These calculated values have been blurred a little, so none is exact

We ran approximate HSE06 on Br interstitial in charge state -1 in zinc-blende AlAs and found that its hopping barrier for long-range diffusion (in all three dimensions) is 1.36 eV.

When S_N with a neighbouring V_N with charge +2 in BN in P63/mmc (hexagonal) is calculated with approximate r2SCAN (remark: The guest and the vacancy have formal charges of one sign, so they may repel, and be kept together only by the definition; At the highest saddle the closed shell isn't the lowest electronic state), the migration barrier (in all three dimensions) is 5.64 eV.